{"formula": "KNbO3 (potassium metaniobate)", "sg": "R3c", "xc": "ML-HSE06 hybrid DFT", "static dielectric constant": 36.8}
{"formula": "Na5TiF9", "sg": "Pmc21", "xc": "ML-r2SCAN meta-GGA", "static dielectric constant": 6.7}
{"formula": "Ba2Mn2Sb2O", "sg": "P63/mmc", "xc": "ML-r²SCAN+rVV10 and PBEsol+U", "static dielectric constant": 16.5}
{"formula": "NH4MnGe3S6", "sg": "R3", "xc": "ML-r²SCAN and PBEsol+U", "static dielectric constant": 9.2}
{"formula": "La3AgGeS7", "sg": "P6_3", "xc": "ML-r2SCAN meta-GGA", "static dielectric constant": 15.8}
{"formula": "K2LiVO4", "sg": "Cmc2_1", "xc": "ML-r2SCAN meta-GGA", "static dielectric constant": 7.2}
{"formula": "RbInW2O8", "sg": "P-3m1", "xc": "ML-r²SCANh", "static dielectric constant": 6.00}
{"formula": "MgTe3O8", "sg": "Fdd2", "xc": "ML-r2SCAN meta-GGA", "static dielectric constant": 15.8}
{"formula": "LiInW2O8", "sg": "Pmma", "xc": "ML-r2SCAN meta-GGA", "static dielectric constant": 17.4}
{"formula": "K2O", "sg": "Fm-3m", "xc": "ML-r²SCAN0", "static dielectric constant": 7.2}
{"formula": "Hf3Sn7O20", "sg": "Cmmm", "xc": "ML-r2SCAN meta-GGA", "static dielectric constant": 13.7}
{"formula": "PrAg3Te3", "sg": "Pbcn", "xc": "ML-r²SCAN and r²SCAN+rVV10", "static dielectric constant": 18.9}
{"formula": "Zn2SnGeP4", "sg": "I-4", "xc": "ML-r2SCAN meta-GGA", "static dielectric constant": 12.5}
{"formula": "InGa2B2As5", "sg": "P1", "xc": "ML-r²SCAN and r²SCAN+rVV10", "static dielectric constant": 13.4}
{"formula": "meyerhofferite (CaB3O3(OH)5·H2O)", "xc": "ML-r²SCAN and r²SCAN+rVV10", "static dielectric constant": 5.68}
{"formula": "Ba2Ga2GeO7", "sg": "P2_1", "xc": "ML-r2SCAN meta-GGA", "static dielectric constant": 9.4}
{"formula": "SnV2O5", "sg": "P2_1/c", "xc": "ML-r²SCAN+U and HSE06", "static dielectric constant": 16.3}
{"formula": "MgSi2O5", "sg": "Cccm", "xc": "ML-r2SCAN meta-GGA", "static dielectric constant": 4.75}
{"formula": "VAsO4", "sg": "Pm-3n", "xc": "ML-r2SCAN meta-GGA", "static dielectric constant": 10.6}
{"formula": "Ca5BeGa3N7", "sg": "P-1", "xc": "ML-r2SCAN meta-GGA", "static dielectric constant": 17.7}
{"formula": "Hg8Si8S19", "sg": "Cm", "xc": "ML-r²SCANh", "static dielectric constant": 12.2}
{"formula": "LaPdSb", "sg": "F-43m", "xc": "ML-r²SCAN and r²SCAN+rVV10", "static dielectric constant": 20.8}
{"formula": "BaH2SiAs4O14", "sg": "P-1", "xc": "ML-r2SCAN meta-GGA", "static dielectric constant": 8.2}
{"formula": "La3SmSnSe7", "sg": "P6_3", "xc": "ML-r²SCAN and r²SCAN+rVV10", "static dielectric constant": 22.4}